Estimated by a model fitted to DFT

{"formula": "β-Ga2O3", "sg": "C2/m", "case": "Si at a site normally held by Ga and one Li atom in an interstitial position side by side", "xc": "ML-predicted HSE06", "Fermi-level-dependent binding energy at the conduction band's bottom [eV]": -0.36}
{"formula": "monoclinic ZrO2", "case": "C_i interstitial next to interstitial O", "xc": "ML-estimated HSE06", "remark": "shallow levels aren't counted", "transition level above valence band (+4/+2) [eV]": 1.32}
{"formula": "beta-Si3N4", "case": "substitutional As on the Si site with Li at a site normally held by Si as its nearest neighbour", "xc": "surrogate HSE06", "binding energy (attraction positive) for As_Si(+1) + Li_Si(-2) → As_Si–Li_Si(-1) [eV]": 1.55}
{"formula": "cubic Sc2O3", "sg": "Ia-3", "case": "nearest-neighbor pair of interstitial Cr and substitutional Al on the Sc sublattice", "xc": "ML-estimated HSE06", "remark": "shallow levels aren't counted", "ε(+2/+1) referenced to the valence band edge [eV]": 3.04}
{"formula": "alpha-GaN", "case": "S on N's site next to interstitial Fe", "xc": "estimated HSE06", "binding energy with pair and constituents neutral [eV]": 0.03}
{"formula": "4H-SiC", "sg": "P63mc", "case": "Cl in place of one C atom next to Zn in place of one Si atom", "xc": "ML-HSE06", "binding energy of the pair in charge state +1 [eV]": 3.84}
{"formula": "θ-Al2O3", "case": "Ca_Al-Re_Al pair", "xc": "ML-predicted HSE06", "remark": "shallow levels aren't counted", "ε(+1/0) − E_V [eV]": 2.83}
{"formula": "HfO2", "sg": "Pca21", "case": "nearest-neighbour pair of interstitial Co and the Ti-on-Hf substitution", "xc": "ML-predicted HSE06", "defect-pair binding energy for Ti_Hf(-2) + Co_i(-1) → Ti_Hf–Co_i(-3) [eV]": 0.34}
{"formula": "diamond cubic Si", "sg": "Fd-3m", "case": "Br on Si's site next to Te on Si's site", "xc": "ML-estimated HSE06", "energy lowering upon pairing, Br_Si(+1) + Te_Si(+2) → Br_Si–Te_Si(+3) [eV]": 0.66}
{"formula": "zincite (ZnO)", "case": "Re_Zn-S_O pair", "xc": "ML-predicted HSE06", "complex binding energy with E_F at the valence band's top [eV]": -0.31}
{"formula": "rock-salt MgO", "case": "nearest-neighbor pair of P replacing a Mg atom and a K_Mg substitution", "xc": "ML-predicted HSE06", "remark": "shallow levels aren't counted", "distance of the +2/0 level below the conduction band [eV]": 3.21}
{"formula": "bulk hexagonal BN", "case": "Mg at a site normally held by B as a nearest neighbour of C at an interstitial site", "xc": "ML-HSE06", "complex binding energy, Mg_B(-1) + C_i(-2) → Mg_B–C_i(-3) [eV]": -0.21}
{"formula": "wurtzite BeO", "sg": "P63mc", "case": "substitutional O on the Be site and La at a site normally held by Be side by side", "xc": "surrogate HSE06", "Fermi-level-dependent binding energy at the valence band's top [eV]": -0.35}
{"formula": "bixbyite In2O3", "sg": "Ia-3", "case": "complex of Li at a site normally held by In and one Li atom in place of a host In atom at nearest-neighbour separation", "xc": "ML-HSE06", "binding energy (positive if they attract) (between neutral defects) [eV]": 1.83}
{"formula": "NiSi2", "case": "Ga on the Si site paired with a Si vacancy, fluorite-type", "xc": "estimated r2SCAN", "migration enthalpy [eV]": 1.77}
{"formula": "zinc-blende InP", "sg": "F-43m", "case": "S on the P sublattice in the first coordination shell of substitutional Lu on the In site", "xc": "ML-predicted HSE06", "stabilization energy of the pair in Lu_In(0) + S_P(+1) → Lu_In–S_P(+1) [eV]": 0.12}